Estimates, from a fitted model

Columns: ML-estimated bandgap [electronvolts]; ML-estimated total thermal conductivity [W/(cm K)]; ML-estimated polycrystalline shear modulus [gigapascals]
BiCuSeCl2 1.2, 0.0082, 17.5
Cu4As2Cl3 1.8, 0.0078, 16.6
FeCl3O9 3.0, 0.0247, 13.2
HgBa4Se5 2.3, 0.0082, 20.1
In0.1Ga0.9As0.15P0.85 2.1, 0.121, 49.0
Hg3TlP2Br3 1.9, 0.0050, 11.3
Mn2La2Se2S3 1.4, 0.0137, 30.5
CdGa0.8In1.2Te4 1.4, 0.0122, 16.1